# Values estimated by a neural network

tetragonal TiCd2Se4 in I-42m; ML-HSE06+D3; predicted electronic band gap Eg with SOC included: 2.4 eV
tetragonal Sn2Al3RhSc3 in P4/nmm; ML-r2SCAN; Im ε_inter at ħω = 2 eV: 19